ML-r²SCAN gives hexagonal Ga4 Ge9 Li4 Y3 (P6/mmm) a modulus of elasticity in tension of 100 GPa.
ML-r²SCAN predicts that orthorhombic Ga1 In3 Nb12 (Pmmm) has a ΔE_f with SOC of -0.11 eV/atom.